Learned estimates of DFT results (not calculations).

Compound; Symmetry; Functional; Absorption of a small sphere in water (400 to 700 nm) [μm²/μm³]
Sn2Cu2SbS2; Fmm2, orthorhombic; ML-DFT-r2SCAN; 14
MgCu2-type Ni2Ce; -; ML-DFT-r2SCAN; 10
Rh5Zn15Hf16Sr4; P4/mmm, tetragonal; ML-DFT-r2SCAN; 16
CoCeSi3; I4mm, tetragonal; ML-DFT-r2SCAN; 12
Mg2Au8Sb; C2/m; ML-DFT-r2SCAN; 17
PdBiP; P213; ML-DFT-r2SCAN; 10
RhCoZn2; Cmmm; ML-DFT-r2SCAN; 18
Ta2MnN3; Pnma, orthorhombic; ML-DFT-r2SCAN; 18
PrK4P12; Im-3; ML-DFT-r2SCAN; 5.4
Bi2MgTm4S6; Cmmm, orthorhombic; ML-DFT-r2SCAN; 17
V2CuSn; P4/mmm; ML-DFT-r2SCAN; 10
ZnCuSi4; Immm, orthorhombic; ML-DFT-r2SCAN; 9
SnSc2Zr2SrC4; C2/m, monoclinic; ML-DFT-r2SCAN; 18
Sr2Pt8As; Amm2; ML-DFT-r2SCAN; 17
Ti2Si2Sn; P4/mbm, tetragonal; ML-DFT-r2SCAN; 12
InVZn6; P4/mmm, tetragonal; ML-DFT-r2SCAN; 8.9
Gd3Y3Sb22; Cmmm; ML-DFT-r2SCAN; 12
Ag3Cu2Ga4Ca3; Imm2, orthorhombic; ML-DFT-r2SCAN; 21
Ru6Cr2V; P6/mmm, hexagonal; ML-DFT-r2SCAN; 6.6
YRhMgBa; P4/nmm, tetragonal; ML-DFT-r2SCAN; 26
Pt2Ir2Ni; I4/mmm, tetragonal; ML-DFT-r2SCAN; 9.0
Ni4Fe3Ga; Pmma; ML-DFT-r2SCAN; 14
Ni5La2Ge3; Ibam, orthorhombic; ML-DFT-r2SCAN; 21
Ga8ZnAl6Mg3; P1, triclinic; ML-DFT-r2SCAN; 4.5